CsH2SeI (Pmma); ML-r2SCAN+rVV10; hole effective mass along c: 2.64 m0
Ac2I4S (R-3m); ML-DFT (r2SCAN); hole effective mass along c: 1.15 m0
MnCs2BrF5 (I4mm); ML-r2SCAN+U+rVV10; hole effective mass along c: 7.8 m0
ReZn3H7 (P6_3/mmc); ML-DFT (r2SCAN); hole effective mass along c: 1.41 m0
Li3KSiO4 (I4/m); ML-DFT (r2SCAN); hole effective mass along c: 4.5 m0
ordered Sr0.5Ca0.5F2 (R3); ML-DFT (r2SCAN); hole effective mass along c: 9.9 m0
FeRb2GeTe4 (I-42m); ML-r2SCAN+rVV10; hole effective mass along c: 3.6 m0
Ag3GaAl2Be6S12 (C2/m); ML-r2SCAN+rVV10; hole effective mass along c: 1.81 m0
HgH23C18N4Cl3 (R-3m); ML-r2SCAN+rVV10; hole effective mass along c: 2.04 m0
BeGaPbF7 (Immm); ML-DFT (r2SCAN); hole effective mass along c: 4.1 m0
BiF3 (Cmcm); ML-DFT (r2SCAN); hole effective mass along c: 3.1 m0
FrTaN2 (I-42d); ML-DFT (r2SCAN); hole effective mass along c: 1.26 m0
CsAsF6 (R-3m); ML-DFT (r2SCAN); hole effective mass along c: 14.4 m0
ZrAg8Te6 (R-3); ML-r2SCAN+rVV10; hole effective mass along c: 0.77 m0
NbAlO4 (P2); ML-DFT (r2SCAN); hole effective mass along c: 2.22 m0
ScLuS10N4O5 (P-1); ML-r2SCAN+rVV10; hole effective mass along c: 3.7 m0
MgMnS2O8 (P-3m1); ML-r2SCAN+U; hole effective mass along c: 8.0 m0
Nd2OSeF2 (P6_3/m); ML-DFT (r2SCAN); hole effective mass along c: 0.93 m0
Pb3Ti7La2S15O5 (Pmmn); ML-DFT (r2SCAN); hole effective mass along c: 3.6 m0
C5H4CuN3O (Pnma); ML-r2SCAN+rVV10; hole effective mass along c: 5.8 m0
Y2BeF8 (I-4); ML-DFT (r2SCAN); hole effective mass along c: 12.0 m0
NaPdPS4 (I4/mcm); ML-r2SCAN+rVV10; hole effective mass along c: 0.73 m0
K3SrCd2Br9 (P-3m1); ML-r2SCAN+rVV10; hole effective mass along c: 2.23 m0
KLaCdSe3 (Cmcm); ML-r2SCAN+rVV10; hole effective mass along c: 2.42 m0
CsLa2AgTeS3 (Cmcm); ML-r2SCAN+rVV10; hole effective mass along c: 2.16 m0
Y5Ge3N9 (Aea2); ML-DFT (r2SCAN); hole effective mass along c: 2.05 m0
LaCsF4 (Pnma); ML-DFT (r2SCAN); hole effective mass along c: 16.7 m0
HfPbK2Te4 (P2/m); ML-r2SCAN+rVV10; hole effective mass along c: 0.97 m0
La2PbCoF6 (R-3); ML-r2SCAN+U; hole effective mass along c: 7.4 m0
W2AlCuO8 (Pc); ML-DFT (r2SCAN); hole effective mass along c: 9.8 m0
MgHf2O5 (Pbca); ML-DFT (r2SCAN); hole effective mass along c: 4.0 m0
Fe6InSmBa3O12 (P6_3cm); ML-DFT (r2SCAN); hole effective mass along c: 16.5 m0